Output of a DFT surrogate for possibly hypothetical materials (not first-principles results)

We ran ML-r²SCAN+U on TlPaO4 (P4/nbm) and found that its mean electron effective mass is 0.59 m_e.
We ran ML-r2SCAN meta-GGA on HAsTeO5 (P-1) and found that its mean electron effective mass is 1.12 m_e.